Values estimated by a neural network for real and hypothetical materials (not simulated directly):

When Na₃La₂ScSe₆ in C2/m is calculated with ML-r²SCAN+rVV10, the electron effective mass m* is 0.7 m_e.

When Sr₂Sn in Fm-3m is calculated with ML-DFT-r2SCAN, the electron effective mass m* is 0.4 m_e.

We ran ML-HSE06 with spin-orbit coupling where it matters on HfSi₂₆C₂₇ in F-43m (carriers: electrons) and found that its electron effective mass m* is 0.3 m_e.

When LaHAt₂ in P6₃/mmc is calculated with ML-r²SCAN+rVV10, the electron effective mass m* is 1.3 m_e.

We ran ML-r²SCAN+U on Li₂₄Mn₂V₆Co₉O₃₈ in R-3m and found that its electron effective mass m* is 6 m_e.

When C10H11FO2 in P-1 is calculated with ML-r²SCAN+rVV10, the electron effective mass m* is 6 m_e.

When C₂H₂AgP₃ in P-3 is calculated with ML-r²SCAN+rVV10, the electron effective mass m* is 0.8 m_e.

When BaSrCo2Si2Po8 in P63 is calculated with ML-r²SCAN+U, the electron effective mass m* is 0.9 m_e.

When CaHfCl6 in Cmme is calculated with ML-DFT-r2SCAN, the electron effective mass m* is 2.6 m_e.

When SrCa₂SnSe₄ in P1 is calculated with ML-HSE06 with spin-orbit coupling where it matters, over all directions, the electron effective mass m* is 0.4 m_e.

We ran ML-r²SCAN+rVV10 on C₆H₁₂N₂O₄Pd in P-1 and found that its electron effective mass m* is 9 m_e.

We ran ML-DFT-r2SCAN on Sr5Cu2B2F20 in P-1 and found that its electron effective mass m* is 35 m_e.